Compound & Space group & Case & Method & Remark & Result \\
\hline
Ga2AsSb channel with an a-Hf0.8Dy0.2O1.9 dielectric & - & - & ML-r2SCAN with hybrid band edges & a learned potential made the glass; this method failed a lab check; 4f levels left out & electron barrier 2.54 eV \\
ordered In0.875Al0.125As & F-43m & tellurium at the arsenic position & an ML model of the study of a defect (r2SCAN+rVV10, against HSE06's band edges) & further charges may be stable & defect's formation energy in mid-gap, under the growth that favours it -0.17 eV \\
NaAsSe3 & Pbcm & (111) facet, from the bulk band edges & ML-HSE06 & - & ionization potential 5.64 eV \\
K2GeB2CF12 & P-1 & - & ML-r2SCAN & - & hole mass 35 m_e \\
GaAs channel with an a-Dy0.9Si0.1O1.13N0.28 dielectric & - & - & ML-r2SCAN with hybrid band edges & a learned potential made the glass; this method failed a lab check; 4f levels left out & electron barrier 1.65 eV \\
Os3As2S4 & P21/c & (001) facet & ML-r2SCAN+rVV10 & - & surface energy 1.58 J/m2 \\
Ti(TeO3)2 & P21/c & - & ML-r2SCAN & - & bulk modulus 36.3 GPa \\
Sc3RuC4/Si(111) metal-semiconductor junction, with P segregation & - & - & ML-r2SCAN & - & interface energy 0.03 J/m² \\